Estimates from a network trained on simulations for possibly hypothetical materials.

With ML-DFT-r2SCAN, we obtain for BaSr7Co16F48 (Pmm2, orthorhombic) a modulus of rigidity (G) of 27.3 GPa.